A fitted model's guesses for possibly hypothetical materials (not calculations).

HfPd6Cu5 in Cmmm
functional: ML-r2SCAN meta-GGA
estimated band gap E_g: 0.00 eV

KNb0.5Sb0.5O3/La0.5Y0.5ScO3 heterojunction, pseudomorphic on LaScO3(001)
functional: an ML model of a dielectric-dependent hybrid+SOC
remark: this method failed a lab check
barrier height for holes going from KNb0.5Sb0.5O3 to La0.5Y0.5ScO3: -0.16 eV